Rough figures, taken from calculations and perturbed at random.

The approximate HSE06+SOC result for the ΔΦ_Bn of Sb for Si in plane 1 (site 2, with 2 Ti, 2 Ge and 2 Si as neighbours) at a contact of amorphous Ti0.33(Si,Ge)0.67 on Si0.5Ge0.5, sample 4 is about -0.06 eV.
Going by approximate r2SCAN+rVV10 with HSE06 band edges, the CBM of Mo₀.₅W₀.₅Te₂ relative to InSe for Mo0.5W0.5Te2 on InSe should be 0.92 eV.
System: S in place of As at the interface of Al0.5Ga0.5As on GaAs(001) (1.56×10¹⁴ per cm²); functional: approximate r2SCAN; ΔE_seg (Al₀.₅Ga₀.₅As bulk → interface): about -0.08 eV.
Within the approximate r2SCAN approximation, the unrelaxed interfacial separation energy per unit area for amorphous SiO₂ with a Sr₃Sb overlayer (remark: a learned potential made the glass) takes the value 2.58 J/m^2.
The three-dimensional migration energy obtained with approximate r2SCAN for interstitial germanium (Geᵢ) diffusion in bixbyite scandium oxide (Ia3̄, net charge 0) is about 1.64 eV.
Checked the approximate PBE0 charge-state transition level (3-/1-) referenced to the VBM for Al on Hf's site next to Sr on Hf's site in monoclinic HfO2 (P21/c) (remark: the host may rearrange around Al_Hf–Sr_Hf(-1)) and got 2.53 eV.
Modelling the Se-on-Ge defect in atomic layer 4 (site 1, next to 4 Ge atoms) of the Ge/amorphous Ti₀.₅₀Ge₀.₅₀ junction, sample 1 with approximate r2SCAN (VASP, relaxed, k points: 4), one finds that the dopant segregation energy referenced to the bulk is -0.3 eV.
For In₀.₅Al₀.₅As on In₀.₅Ga₀.₅As(001) with Cl incorporated interstitially at the interface (areal density 1.44 × 10¹⁴ cm⁻²), we find the approximate r2SCAN ΔE_seg (In₀.₅Al₀.₅As bulk → interface) to be about -0.1 eV.
For reference, the approximate r2SCAN ΔE_m for migration in the (0 0 1) plane for interstitial argon (Arᵢ) diffusion in bulk 2H-molybdenum disulfide (P6₃/mmc, net charge 0) (remark: r2SCAN's barrier changed by -0.35 eV from the smaller supercell to the larger, so it may not be converged in the cell's size) is 0.7 eV.
Method: approximate r2SCAN+rVV10 with HSE06 band edges; property: VBM of MoSTe relative to Mo₀.₅W₀.₅Te₂; structure: Mo0.5W0.5Te2 on MoSTe (remark: this method failed a lab check: barrier for holes); value: about 0.27 eV.
The approximate r2SCAN prediction for the binding energy of the solute-vacancy pair (positive when bound) of vacancy-mediated vanadium diffusion on the gold sublattice in gold is 0.0 eV.
For the ScNiSb(100) [F4̄3m]/BaTiO₃(100) [Amm2] interface, we find the approximate r2SCAN+rVV10 ideal work of separation to be about 1.38 J/m^2.
As for a defect pair of substitutional lanthanum on the hafnium site and substitutional zirconium on the hafnium site (La(Hf)–Zr(Hf)) in monoclinic hafnium oxide (P2₁/c), the E_rel (lowest found at r = 4.54 Å, q = -1, zero at the nearest pair) with approximate r2SCAN comes out at 0.13 eV.
In the case of substitutional Se on the As site at the Al₀.₂₅Ga₀.₇₅As/GaAs(001) interface (areal density 1.56 × 10¹⁴ cm⁻²), the partitioning energy (bulk Al₀.₂₅Ga₀.₇₅As minus bulk GaAs) from approximate r2SCAN is 0.12 eV.
With exchange and correlation described by approximate r2SCAN, the maximum saddle-point energy of jumps in which the solute moves for vacancy-mediated zinc diffusion on the cobalt sublattice in fluorite-type cobalt disilicide (Fm3̄m) is about 2.1 eV.
In approximate r2SCAN (VASP, relaxed), the dopant segregation energy referenced to the bulk associated with Sn for Si in plane 4 (site 2, with 4 Si as neighbours) at a contact of amorphous Ti0.33(Si,Ge)0.67 on Si0.5Ge0.5, sample 3 is about 0.2 eV.
Within approximate HSE06, the metastable charge-state transition level (2-/1-) under the CBM for a defect pair of substitutional magnesium on the hafnium site and an interstitial copper atom (Mg(Hf)–Cuᵢ) in monoclinic hafnium oxide comes to 0.34 eV.
Density functional theory with approximate r2SCAN puts the charge-state transition level (0/1+) referenced to the VBM for a defect pair of an aluminum-site vacancy and an interstitial hydrogen atom (V(Al)–Hᵢ) in alpha-alumina (remark: the host may rearrange around v_Al–H_i(+1)) at about 0.60 eV.
